At room temperature, LiNdF4 has an ML-estimated elastic stiffness constant C13 of 53 GPa.